Estimates, from a fitted model

For each compound: ML-estimated volume per atom [Å³]; ML-estimated bulk modulus [GPa]
N9H6CrO3, 10.58 15.3
O2H7B7P2IBr, 14.36 14.3
N6NiBr10, 28.2 9.9
AuSn2K3, 36.4 17.7
P3Cd2BiO6, 15.13 64
ordered Te0.5Se0.5Bi, 31.5 42.3
cubic Au7Li (Fm-3m), 16.35 148
CdEu6MgO11, 14.13 144
magnesium cobalt sulfide, 16.87 93
Cd3AsBr3, 30.0 27.6
orthorhombic Hg2CoC4Br2O4 (Fdd2), 21.0 16.3
Zn2P2H12O13, 8.95 39.5
AuMn3, 15.10 88
CeH6NOF5, 9.49 37.2
Na2Mg(TeO4)2·2H2O, 10.28 59
SnCo2In2La6Se16, 25.6 51
Fe0.08Cr0.92P, 12.71 135
Pb4Sc2Cu2O13, 12.52 140
KMnH2C3O7, 12.17 37.8
Sn6TiYb2, 24.1 65
FeSiAs3O11, 12.83 61
MgCaSi4O10, 11.50 127
BeSb2, 24.8 57
TaYBa2S6, 25.0 70
EuK4I6, 43.8 13.9
Hg2BrO, 22.4 40.5
Sr6TaCu6Te5H15, 16.76 36.6
H4RhNF4, 8.99 34.2
Dy2Si2S2Se5, 24.9 42.9
Cr2Tb3C6, 12.70 154
Rb2PtI2F4, 24.6 19.7
orthorhombic Zn3P3Ba6N2O12 (P212121), 15.34 79